Neural-network predictions for possibly hypothetical materials (not first-principles results):

With ML-r2SCAN, we obtain for Cu with O in solid solution (750 K) a Gibbs energy of GB segregation of -0.81 eV.